Estimated by a model fitted to DFT

ML-predicted r2SCAN+rVV10 gives Imm2 Cu2SnTe3(010) on Pm-3n Mo3Ga(110) a work of separation per unit area of 3.08 J/m^2.
ML-predicted r2SCAN+rVV10 predicts that trigonal Sb₂Te(0001) on top of hexagonal Zr(0001) has a work of separation per unit area of 1.94 J/m^2.
ML-predicted r2SCAN+rVV10 gives cubic K₂SiF₆(111) on top of orthorhombic FeP₂(001) a work of separation per unit area of 0.47 J/m^2.
ML-predicted r2SCAN+rVV10 predicts that tetragonal IrO₂(100) on top of hexagonal MgB₂(10-10) has a work of separation per unit area of 4.02 J/m^2.
ML-predicted r2SCAN+rVV10 predicts that P42/mnm IrO2(110) on P213 CoSi(110) has a work of separation per unit area of 2.96 J/m^2.
ML-predicted r2SCAN+rVV10 predicts that Pt(001) on Ti-ended Ti2AlC(0001) (211 MAX structure) (remark: this method has passed no lab check, and failed one on pairs that react) has an interface separation energy of 6.88 J/m^2.
ML-predicted r2SCAN+rVV10 predicts that P63/mmc Zr2InN(0001) on R-3m Bi(0001) has a work of separation per unit area of 1.59 J/m^2.
ML-predicted r2SCAN+rVV10 gives I41md TaP(001) on P63/mmc Ti2AlC(0001) a work of separation per unit area of 4.53 J/m^2.
ML-predicted r2SCAN+rVV10 predicts that cubic SrTl(100) on top of orthorhombic Y₃Ge₅(001) has a work of separation per unit area of 1.55 J/m^2.
ML-predicted r2SCAN+rVV10 predicts that a film of Na(110) on Ga₂O₃(0001) (corundum structure) (remark: this method failed a lab check: a work of adhesion's change between two substrates) has an interface separation energy of 1.5 J/m^2.
ML-predicted r2SCAN+rVV10 predicts that Fm-3m NdS(100) on Cmcm CrB(010) has a work of separation per unit area of 2.81 J/m^2.
ML-predicted r2SCAN+rVV10 predicts that rhombohedral InF₃(0001) on top of hexagonal BaAgP(0001) has a work of separation per unit area of 1.2 J/m^2.
ML-predicted r2SCAN+rVV10 gives orthorhombic DyCl₃(010) on top of rhombohedral Bi₂Te₂S(0001) a work of separation per unit area of 0.19 J/m^2.
ML-predicted r2SCAN+rVV10 predicts that tetragonal InGaSb₂(100) [zincblende (110)] on top of monoclinic Zn₂V₂O₇(021) has a work of separation per unit area of 0.76 J/m^2.
ML-predicted r2SCAN+rVV10 predicts that orthorhombic Nb₃B₄(001) on top of orthorhombic PdGe(101) has a work of separation per unit area of 3.62 J/m^2.
ML-predicted r2SCAN+rVV10 predicts that tetragonal Gd₂BiO₂(103) on top of cubic BaF₂(111) (remark: this method failed a lab check: work of separation) has a work of separation per unit area of 0.86 J/m^2.
ML-predicted r2SCAN+rVV10 predicts that CuZn(110) on Sr-ended SrHfO3(010) (orthorhombic perovskite structure) (remark: this method failed a lab check: a work of adhesion's change between two substrates) has an interface separation energy of 1.05 J/m^2.
ML-predicted r2SCAN+rVV10 predicts that P-3m1 Hf2N2S(0001) on Pnnm PtO2(100) has a work of separation per unit area of 2.77 J/m^2.
ML-predicted r2SCAN+rVV10 predicts that a film of Ti(0001) on Ti-terminated Ti₂AlC(0001) (211 MAX structure) (remark: this method has passed no lab check, and failed one on pairs that react) has an interface separation energy of 4.25 J/m^2.
ML-predicted r2SCAN+rVV10 predicts that orthorhombic Ir₂Si(001) on top of cubic Na(111) has a work of separation per unit area of 1.85 J/m^2.
ML-predicted r2SCAN+rVV10 gives hexagonal Pt₂Ge(11-21) on top of cubic ZrIr₃(111) a work of separation per unit area of 3.76 J/m^2.
ML-predicted r2SCAN+rVV10 predicts that hexagonal NiSb(0001) on top of cubic Ti₃InN(111) has a work of separation per unit area of 3.71 J/m^2.
ML-predicted r2SCAN+rVV10 predicts that cubic Pd(111) on top of hexagonal LiPd(0001) has a work of separation per unit area of 3.78 J/m^2.
ML-predicted r2SCAN+rVV10 predicts that a film of Na(110) on HfSiO₄(101) (zircon structure) (remark: this method failed a lab check: a work of adhesion's change between two substrates) has an interface separation energy of 1.05 J/m^2.